Approximate values: calculated results with some random noise added.

The approximate HSE06 + SOC functional places the E_seg (bulk → site) for Sn for Ge in plane 1 (site 3, with 3 Ti, 1 Ge and 2 Si as neighbours) at a contact of amorphous Ti0.62(Si,Ge)0.38 on Si0.5Ge0.5, sample 3 at 0.09 eV.
The E_seg (bulk → site) that approximate r2SCAN (VASP, relaxed) assigns to As for Si in plane 1 (site 1, with 1 Mo and 4 Si as neighbours) at a contact of amorphous Mo0.33Si0.67 on Si, sample 1 is -0.37 eV.
We consider interstitial Al in the amorphous film of an a-Mo0.33Si0.67/Si contact (site 2, 1 Mo and 5 Si neighbors, sample 3), for which the approximate HSE06 + SOC E_seg (bulk → site) is -1.36 eV.
When the arsenic dopant replacing silicon at site 1 of atomic plane 1 (coordinated by 4 Si) at the interface between silicon and amorphous Pt0.50Si0.50, sample 1 is treated with approximate HSE06 (VASP, unrelaxed), the E_seg (bulk → site) is -1.1 eV.
Applied to sample 16 of the Si0.5Ge0.5/amorphous Ti0.50(Si,Ge)0.50 junction with Si replaced by P at site 2 of plane 1 (neighbour shell of 2 Ti, 2 Ge and 1 Si), approximate r2SCAN (VASP, relaxed) gives the E_seg (bulk → site) as -0.9 eV.
For the Ga-for-Ge substitution in the amorphous layer of the Ti0.50(Si,Ge)0.50/Si0.5Ge0.5 junction (wide sample 4, site 15, local environment: 5 Ti, 2 Ge, 2 Si), we find the approximate HSE06 + SOC E_seg (bulk → site) to be about -0.76 eV.
Using approximate HSE06 + SOC, we find that the E_seg (bulk → site) for As for Si in plane 4 (site 4, with 4 Si as neighbours) at a contact of amorphous Ti0.50Si0.50 on Si, sample 14 is -0.39 eV.
Approximate HSE06 (VASP, unrelaxed, k points: 2) predicts the E_seg (bulk → site) for substitutional Ga on Ge site 4, coordinated by 3 Ti, 2 Ge and 1 Si, in atomic layer 1 of the Si0.5Ge0.5/amorphous Ti0.50(Si,Ge)0.50 interface (sample 9) to be -0.76 eV.
The short answer is that the approximate r2SCAN (VASP, relaxed) E_seg (bulk → site) for aluminum replacing silicon at site 4, surrounded by 6 Ti, 2 Ge and 2 Si, in an amorphous Ti0.62(Si,Ge)0.38 film contacting Si0.5Ge0.5 (sample 4) is -0.01 eV.
The short answer is that the approximate HSE06 + SOC E_seg (bulk → site) for arsenic replacing silicon at site 4, surrounded by 5 Ti, 1 Ge and 2 Si, in an amorphous Ti0.62(Si,Ge)0.38 film contacting Si0.5Ge0.5 (sample 2) is about -1.9 eV.
Result for the As dopant occupying Si site 3 in plane 1 of an amorphous Ti0.50Si0.50 contact to Si (4 Ti and 2 Si nearest neighbors, sample 14), approximate r2SCAN (Ansatz, unrelaxed) level, E_seg (bulk → site): about -1.11 eV.
System: the boron dopant replacing silicon at site 1 of atomic plane 3 (coordinated by 4 Si) at the interface between silicon and amorphous Ni0.50Si0.50, sample 1; functional: approximate r2SCAN (VASP, relaxed); E_seg (bulk → site): about -0.49 eV.
Property: E_seg (bulk → site); system: substitutional Al on Ge site 4, coordinated by 1 Ti, 1 Ge and 3 Si, in atomic layer 3 of the Si0.5Ge0.5/amorphous Ti0.33(Si,Ge)0.67 interface (sample 4); approximate r2SCAN (VASP, relaxed) value: about -0.46 eV.
The entry for the antimony dopant replacing silicon at site 1 of atomic plane 2 (coordinated by 4 Si) at the interface between silicon and amorphous Y0.33Si0.67, sample 2 records the approximate HSE06 + SOC E_seg (bulk → site) as -0.50 eV.
When Ga for Si in plane 3 (site 1, with 4 Si as neighbours) at a contact of amorphous Ti0.33Si0.67 on Si, sample 2 is treated with approximate HSE06 + SOC, the E_seg (bulk → site) is -0.34 eV.
The approximate HSE06 + SOC number for the E_seg (bulk → site) of the In-for-Ge substitution in the amorphous layer of the Ti0.50(Si,Ge)0.50/Si0.5Ge0.5 junction (wide sample 4, site 11, local environment: 4 Ti, 2 Ge, 1 Si) is -1.14 eV.
